These calculated values have been blurred a little, so none is exact

C-type Sc2O3, Zr_Sc-Al_Sc associate by approximate HSE06 → charge-state transition level (+1/0) under the CBM 0.58 eV
diamond cubic Si in Fd-3m, Au on Si's site next to interstitial Fe by approximate HSE06 → E_bind (Au_Si^{-1} + Fe_i^{+1} ⇌ (Au_Si–Fe_i)^{0}, positive = bound) 0.96 eV
rutile SnO2, In_Sn-In_Sn associate by approximate HSE06 → charge-state transition level (0/−1) referenced to the VBM 0.65 eV
monoclinic HfO2 in No. 14, Va_Hf-Ti_Hf associate by approximate HSE06 (remark: the host may rearrange around Ti_Hf–v_Hf(0); the host may rearrange around Ti_Hf–v_Hf(-1); Ti_Hf–v_Hf can rearrange into a lower defect) → charge-state transition level (0/−1) referenced to the VBM 1.41 eV
ZnSe, interstitial N diffusion, charge state 0, unpaired electrons: 1 by approximate r2SCAN → 3D migration barrier 1.27 eV
Al2O3 in R-3c, Ni migration by the interstitial mechanism, corundum, charge 0 by approximate r2SCAN → 3D migration barrier 1.68 eV
GaN, Va_Ga-B_Ga associate by approximate HSE06 (remark: B_Ga–v_Ga can rearrange into a lower defect) → E_bind (B_Ga^{0} + Va_Ga^{+1} ⇌ (B_Ga–Va_Ga)^{+1}, positive = bound) 0.39 eV
rutile GeO2 in No. 136, Si_Ge-N_O associate by approximate HSE06 (remark: N_O–Si_Ge(+5) may not be converged; N_O–Si_Ge(+4) has rearranged away from the named sites) → charge-state transition level (+5/+4) referenced to the VBM 0.18 eV
alpha-quartz SiO2 in P3221, Al on Si's site next to Mg on Si's site by approximate HSE06 (remark: the host may rearrange around Al_Si–Mg_Si(0); the host may rearrange around Mg_Si(0)) → E_bind (neutral pair from neutral constituents, positive = bound) 2.09 eV
ZrSiO4 in No. 141, H_i-P_Si associate by approximate HSE06 → E_bind (P_Si^{+1} + H_i^{+1} ⇌ (P_Si–H_i)^{+2}, positive = bound) -0.07 eV
4H-SiC in P63mc, P on Si's site next to interstitial C by approximate HSE06 → E_bind (P_Si^{+1} + C_i^{+1} ⇌ (P_Si–C_i)^{+2}, positive = bound) -0.45 eV
monoclinic Ga2O3, Zr_Ga-Li_Ga associate by approximate HSE06 → charge-state transition level (0/−1) referenced to the VBM 0.94 eV